Calculated results with some random noise added

crystal	space group	system	theory	remark	result
zinc-blende Si₀.₅Ge₀.₅	-	fluorine–vacancy defect pair (Fᵢ–V_Si), an ordered alloy	approximate HSE06 hybrid DFT	v_Si–F_i(+1) can rearrange into a lower defect; v_Si–F_i(0) can rearrange into a lower defect	(+/0) thermodynamic transition level above the valence band edge 0.13 eV
4H-SiC	P6₃mc	fluorine–magnesium defect pair (Fᵢ–Mg_Si)	approximate HSE06 hybrid DFT	-	(-/3-) thermodynamic transition level above the valence band edge 2.49 eV
zinc-blende GaAs	F-43m	Mg on Ga's site next to Zn on Ga's site	approximate HSE06 hybrid DFT	Mg_Ga–Zn_Ga(-1) may not be converged	(-/2-) thermodynamic transition level above the valence band edge 0.32 eV
monoclinic ZnGaInO₄	P2/m	vacancy–zinc defect pair (V_Ga–Zn_Ga), an ordered alloy	approximate HSE06 hybrid DFT	Zn_Ga–v_Ga(-4) may not be converged	(3-/4-) thermodynamic transition level above the valence band edge 1.96 eV
rhombohedral perovskite AlLaO₃	-	oxygen–lanthanum divacancy (V_O–V_La)	approximate HSE06 hybrid DFT	-	(-/2-) thermodynamic transition level above the valence band edge 4.28 eV
alpha-quartz SiO₂	P3₂21	silicon-site vacancy	approximate HSE06 hybrid DFT	v_Si(-3) may not be converged; v_Si(-4) may not be converged	(3-/4-) thermodynamic transition level above the valence band edge 5.56 eV
wurtzite AlN	-	sulfur–calcium defect pair (S_N–Ca_Al)	approximate HSE06 hybrid DFT	-	(2+/+) thermodynamic transition level above the valence band edge -0.11 eV
tetragonal ZrSiO₄	I4₁/amd	hydrogen–vacancy defect pair (Hᵢ–V_Si)	approximate HSE06 hybrid DFT	the host may rearrange around v_Si–H_i(+1); the host may rearrange around v_Si–H_i(0)	(+/0) thermodynamic transition level above the valence band edge 1.96 eV